Machine-learning estimates, not calculations

Calculations on the Ta$_{Hf}$–Hf$_{Zr}$ complex in monoclinic HfZrO$_{4}$ in No. 7 (an ordered alloy) with ML-estimated HSE06 yield a binding energy E$_{b}$ (positive if bound) for (Hf$_{Zr}$–Ta$_{Hf}$)$^{+}$ formed from Hf$_{Zr}^{0}$ + Ta$_{Hf}^{+}$ of 0.06 eV.

Calculations on arsenic-vacancy-assisted migration of arsenic-site carbon in zinc blende GaAs (q = +2) with estimated r²SCAN yield a migration barrier of 2.3 eV.

With ML-estimated HSE06, we obtain for the N$_{O}$–Ca$_{Zr}$ complex in zircon-type ZrSiO$_{4}$ (remark: shallow levels aren't counted) an E$_{c}$ − ε(3+/2+) of 5.41 eV.

Calculations on the Be$_{i}$–Mg$_{Hf}$ complex in monoclinic HfO$_{2}$ in No. 14 with ML-predicted HSE06 yield a binding energy E$_{b}$ (positive if bound) for (Mg$_{Hf}$–Be$_{i}$)$^{0}$ formed from Mg$_{Hf}^{2-}$ + Be$_{i}^{2+}$ of 1.91 eV.

With ML-estimated HSE06, we obtain for the Hf$_{Ga}$–Fe$_{Ga}$ complex in α-GaN a binding energy E$_{b}$ (positive if bound) for E$_{F}$ at the CBM of 0.7 eV.

With estimated HSE06, we obtain for the K$_{i}$–C$_{O}$ complex in α-Al$_{2}$O$_{3}$ a binding energy E$_{b}$ (positive if bound) for (C$_{O}$–K$_{i}$)$^{-}$ formed from C$_{O}^{2-}$ + K$_{i}^{+}$ of 1.7 eV.

Calculations on the Mo$_{Ga}$–As$_{O}$ complex in beta-Ga$_{2}$O$_{3}$ with estimated HSE06 yield a binding energy E$_{b}$ (positive if bound) for E$_{F}$ at the CBM of 0.45 eV.

Calculations on the Na$_{i}$–Cr$_{i}$ complex in zinc blende SiGe (an ordered alloy) with ML-predicted HSE06 yield a binding energy E$_{b}$ (positive if bound) for (Cr$_{i}$–Na$_{i}$)$^{0}$ formed from Cr$_{i}^{0}$ + Na$_{i}^{+}$ + e⁻ of 0.33 eV.

Calculations on interstitial tantalum (Ta$_{i}$) diffusion in zinc blende ZnS (q = +1) with surrogate r²SCAN yield a migration barrier of 1.25 eV.

With surrogate HSE06, we obtain for Be on Si's site next to C on Si's site in diamond cubic Si in Fd-3m a binding energy E$_{b}$ (positive if bound) for (Be$_{Si}$–C$_{Si}$)$^{2-}$ formed from Be$_{Si}^{2-}$ + C$_{Si}^{0}$ of 0.15 eV.

Calculations on the Ti$_{Si}$–Ti$_{Si}$ complex in 4H-SiC in No. 186 with ML-predicted HSE06 yield a binding energy E$_{b}$ (positive if bound) for (Ti$_{Si}$–Ti$_{Si}$)$^{-}$ formed from Ti$_{Si}^{-}$ + Ti$_{Si}^{0}$ of 0.28 eV.

With ML-r²SCAN, we obtain for interstitial platinum (Pt$_{i}$) diffusion in zinc blende InP (q = 0) a migration barrier of 0.74 eV.